Estimates, from a fitted model

Columns: ML-estimated fundamental band gap [electron volts]; ML-estimated polycrystalline bulk modulus [GPa]
Cc K3Nb2AsTe11 is 0.83, 18.4
AsP2S6Tl is 2.31, 18.1
Bi5Yb2B3Br2O14 is 2.92, 78
Cu2ZnSn0.4Ge0.6S4 is 1.84, 78
Sn0.99B0.01O2 is 3.82, 212
CuBa2O2Cl2 is 2.08, 55
CaHfBr6O18 is 4.91, 27.7
In0.89Co0.11TaO4 is 4.16, 206
Cu4Sb2I3 is 1.51, 29.8
Mn2TeO is 1.83, 49.9
Cu3Sm2RbS5 is 1.97, 59
TlTmS2 is 1.99, 50.1
NaYb0.9Lu0.1Se2 is 1.89, 46.5
ZrO0.7Se1.3 is 1.70, 77
Mg0.4Cd0.6O is 3.28, 146
Fm-3m Ca0.74Sn0.26S is 2.23, 58
DyCsSe2 is 2.99, 39.2
LiGa0.97Sb0.03S2 is 3.78, 49.3
Pb0.84Ge0.16Se is 0.27, 47.7
Zr0.26Ti0.74S3 is 1.18, 45.9
Ba2Bi0.15Se5As1.85 is 1.39, 28.9
Cd2MgBaSe4 is 2.36, 42.5
TaTmCa2O6 is 4.65, 153
EuTi0.75Sn0.25O3 is 1.70, 173